## InₓGa₁₋ₓAs (x = 0.125)/Al₀.₃₇₅Ga₀.₆₂₅As₀.₀₆₂₅P₀.₉₃₇₅ heterojunction grown on GaAs₀.₇₅P₀.₂₅(001)
ML-HSE06+SOC results
remark: this method failed a lab check
band offset CBM(Al₀.₃₇₅Ga₀.₆₂₅As₀.₀₆₂₅P₀.₉₃₇₅) − CBM(In₀.₁₂₅Ga₀.₈₇₅As): 0.09 eV

## In₀.₁₈₇₅Ga₀.₈₁₂₅As₀.₉₃₇₅Sb₀.₀₆₂₅/GaAs₁₋ₓPₓ (x = 0.625) heterojunction grown on InP(001)
ML-HSE06+SOC results
remark: this method failed a lab check
band offset CBM(GaAs₀.₃₇₅P₀.₆₂₅) − CBM(In₀.₁₈₇₅Ga₀.₈₁₂₅As₀.₉₃₇₅Sb₀.₀₆₂₅): 0.37 eV

## AlₓGa₁₋ₓAs (x = 0.1875)/GaAs₁₋ₓSbₓ (x = 0.0625) heterojunction grown on Al₀.₅Ga₀.₅As(001)
ML-HSE06+SOC results
remark: this method failed a lab check
band offset CBM(GaAs₀.₉₃₇₅Sb₀.₀₆₂₅) − CBM(Al₀.₁₈₇₅Ga₀.₈₁₂₅As): -0.17 eV

## InAs0.3125P0.6875/In0.9375Al0.0625As on In0.81Al0.19As(001)
ML-HSE06+SOC results
remark: this method failed a lab check
band offset CBM(In₀.₉₃₇₅Al₀.₀₆₂₅As) − CBM(InAs₀.₃₁₂₅P₀.₆₈₇₅): -0.24 eV

## InₓAl₁₋ₓSb (x = 0.1875)/AlAs₁₋ₓSbₓ (x = 0.9375) heterojunction grown on InP(001)
ML-HSE06+SOC results
remark: this method failed a lab check
band offset CBM(AlAs₀.₀₆₂₅Sb₀.₉₃₇₅) − CBM(In₀.₁₈₇₅Al₀.₈₁₂₅Sb): 0.03 eV

## ZnₓCd₁₋ₓS (x = 0.375)/GaAs₁₋ₓSbₓ (x = 0.0625) heterojunction grown on GaAs(001)
ML-HSE06+SOC results
remark: this method failed a lab check
band offset CBM(GaAs₀.₉₃₇₅Sb₀.₀₆₂₅) − CBM(Zn₀.₃₇₅Cd₀.₆₂₅S): 0.28 eV

## ZnO/InₓAl₁₋ₓN (x = 0.125) heterojunction grown on ZnO(0001)
ML-HSE06+SOC results
remark: this method failed a lab check
band offset CBM(In₀.₁₂₅Al₀.₈₇₅N) − CBM(ZnO): 1.02 eV

## CdSe0.125Te0.875/Cd0.1875Mg0.8125Se0.1875Te0.8125 on CdTe(001)
ML-HSE06+SOC results
remark: this method failed a lab check
band offset CBM(Cd₀.₁₈₇₅Mg₀.₈₁₂₅Se₀.₁₈₇₅Te₀.₈₁₂₅) − CBM(CdSe₀.₁₂₅Te₀.₈₇₅): 0.74 eV

## In₀.₁₂₅Ga₀.₈₇₅As₀.₈₁₂₅P₀.₁₈₇₅/Al₀.₅Ga₀.₅As₀.₇₅Sb₀.₂₅ heterojunction grown on In₀.₂₇Ga₀.₇₃As(110)
ML-HSE06+SOC results
remark: this method failed a lab check
band offset CBM(Al₀.₅Ga₀.₅As₀.₇₅Sb₀.₂₅) − CBM(In₀.₁₂₅Ga₀.₈₇₅As₀.₈₁₂₅P₀.₁₈₇₅): 0.62 eV

## Al₀.₂₅Ga₀.₇₅As₀.₉₃₇₅Sb₀.₀₆₂₅/InₓGa₁₋ₓAs (x = 0.25) heterojunction grown on Ge(110)
ML-HSE06+SOC results
remark: this method failed a lab check
band offset CBM(In₀.₂₅Ga₀.₇₅As) − CBM(Al₀.₂₅Ga₀.₇₅As₀.₉₃₇₅Sb₀.₀₆₂₅): -0.38 eV

## Si₁₋ₓSnₓ (x = 0.0625)/Ge heterojunction grown on Si(001)
ML-HSE06+SOC results
remark: this method failed a lab check
band offset CBM(Ge) − CBM(Si₀.₉₃₇₅Sn₀.₀₆₂₅): 0.42 eV

## InₓAl₁₋ₓAs (x = 0.625)/In₀.₀₆₂₅Al₀.₃₇₅Ga₀.₅₆₂₅As₀.₁₂₅P₀.₈₇₅ heterojunction grown on GaAs(001)
ML-HSE06+SOC results
remark: this method failed a lab check
band offset CBM(In₀.₀₆₂₅Al₀.₃₇₅Ga₀.₅₆₂₅As₀.₁₂₅P₀.₈₇₅) − CBM(In₀.₆₂₅Al₀.₃₇₅As): 0.11 eV

## In₀.₉₃₇₅Ga₀.₀₆₂₅As₀.₃₇₅P₀.₆₂₅/GaAs₁₋ₓSbₓ (x = 0.1875) heterojunction grown on InAs₀.₆₈₇₅P₀.₃₁₂₅(001)
ML-HSE06+SOC results
remark: this method failed a lab check
band offset CBM(GaAs₀.₈₁₂₅Sb₀.₁₈₇₅) − CBM(In₀.₉₃₇₅Ga₀.₀₆₂₅As₀.₃₇₅P₀.₆₂₅): 0.00 eV

## Al0.75Ga0.25As0.3125Sb0.6875/In0.4375Al0.5625Sb on In0.25Al0.75Sb(001)
ML-HSE06+SOC results
remark: this method failed a lab check
band offset CBM(In₀.₄₃₇₅Al₀.₅₆₂₅Sb) − CBM(Al₀.₇₅Ga₀.₂₅As₀.₃₁₂₅Sb₀.₆₈₇₅): 0.27 eV

## In₀.₂₅Al₀.₇₅As₀.₄₃₇₅Sb₀.₅₆₂₅/AlAs₁₋ₓSbₓ (x = 0.75) heterojunction grown on In₀.₇₅Al₀.₂₅As(001)
ML-HSE06+SOC results
remark: this method failed a lab check
band offset CBM(AlAs₀.₂₅Sb₀.₇₅) − CBM(In₀.₂₅Al₀.₇₅As₀.₄₃₇₅Sb₀.₅₆₂₅): -0.05 eV

## CdS0.5Se0.5/In0.5Ga0.5As0.8125P0.1875 on InP(001)
ML-HSE06+SOC results
remark: this method failed a lab check
band offset CBM(In₀.₅Ga₀.₅As₀.₈₁₂₅P₀.₁₈₇₅) − CBM(CdS₀.₅Se₀.₅): 0.09 eV